Estimates from a network trained on simulations for real and hypothetical materials (not simulated directly).

orthorhombic Cu3Sn(100)/trigonal Mg4Nb2O9(0001) interface by ML-r²SCAN+rVV10 (remark: this method failed a lab check) → separation work 0.6 J/m2
TiO2(112) (I41/amd)/orthorhombic LaOS(111) interface, lattice match 2 by ML-r²SCAN+rVV10 (remark: this method failed a lab check) → separation work 0.7 J/m2
cubic PrMg(100)/tetragonal AgIn5Se8(001) interface by ML-r²SCAN+rVV10 (remark: this method failed a lab check) → separation work 3.1 J/m2
P21/m TaS3(10-2) on Fm-3m MgSe(100) by ML-r²SCAN+rVV10 (remark: this method failed a lab check) → separation work 0.3 J/m2
rhombohedral MgTiO3(10-14)/trigonal MgO2H2(0001) interface by ML-r²SCAN+rVV10 (remark: this method failed a lab check) → separation work 0.5 J/m2
cubic BAs(110)/cubic HfN(100) interface by ML-r²SCAN+rVV10 (remark: this method failed a lab check) → separation work 1.9 J/m2
trigonal SiO2(01-11)/orthorhombic CuSe2(101) interface by ML-r²SCAN+rVV10 (remark: this method failed a lab check) → separation work 0.8 J/m2
monoclinic Cu6Sn5(110)/cubic Cu(100) interface by ML-r²SCAN+rVV10 (remark: this method failed a lab check) → separation work 2.6 J/m2
trigonal Cs2PtC2(10-10)/orthorhombic BaSiN2(010) interface by ML-r²SCAN+rVV10 (remark: this method failed a lab check) → separation work 0.6 J/m2
Cmc21 Cs2Se3(010) on C2/c SrAl4O7(110), fit 2 by ML-r²SCAN+rVV10 (remark: this method failed a lab check) → separation work 0.8 J/m2
hexagonal BN(0001)/rhombohedral Ba3V2O8(0001) interface by ML-r²SCAN+rVV10 (remark: this method failed a lab check) → separation work 0.3 J/m2
monoclinic As2Te3(100)/tetragonal SnO2(100) interface by ML-r²SCAN+rVV10 (remark: this method failed a lab check) → separation work 0.3 J/m2